Within ML-HSE06, on the structure from r2SCAN, La2Ti4O11 (space group R3c) is found to have an electronic permittivity in HSE06 of 5.4.

Within ML-HSE06, V2MoS8 (space group Cm) is found to have an electronic permittivity of 10.

Si2Sb2Pt2O13 (space group C2) was studied in ML-r2SCAN, where its electronic permittivity equals 4.6.

Within ML-r2SCAN, Dy2O2IBr (space group P4mm) is found to have an electronic permittivity by r2SCAN of 4.3.

Li4Be3V3O12Cl (space group P-43n) was studied in ML-r2SCAN, where its electronic permittivity equals 3.0.

Mg7SN6 (space group Pbcn) was studied in ML-r2SCAN, where its electronic permittivity equals 5.1.

Within ML-r2SCANh, Sc2Ti3Se9 (space group P21/m) is found to have an electronic permittivity of 12.

ZrNbO4 (space group I41md) was studied in ML-PBEsol+U, where its electronic permittivity equals 6.1.

K2NaRuF6 (space group P21/c) was studied in ML-HSE06, where its electronic permittivity equals 2.1.

Within ML-HSE06, La3GdCa4O12 (space group Fddd) is found to have an electronic permittivity of 3.8.

Within ML-HSE06, BiCrSe3 (space group C2/c) is found to have an electronic permittivity of 13.

Cs2Ge(NH2)6 (space group I-4m2) was studied in ML-r2SCAN and r2SCAN+rVV10, where its electronic permittivity equals 2.7.

CsCuSe (space group Cmcm) was studied in ML-r2SCAN and r2SCAN+rVV10, where its electronic permittivity equals 4.2.

Within ML-r2SCANh, LaNdSi3O7 (space group R3m) is found to have an electronic permittivity of 3.7.

Within ML-HSE06, Rb5KBr6 (space group C2/m) is found to have an electronic permittivity of 2.4.

chalcopyrite BeSiP2 was studied in ML-HSE06, where its electronic permittivity equals 8.